Calculated results with some random noise added

Crystal & Symmetry & System & Functional & 0/-1 ionization level above the VBM [eV] \\
\hline
diamond-cubic Ge & Fd-3m & nearest-neighbor pair of P substituting for Ge and C substituting for Ge & approximate HSE06 & 0.59 \\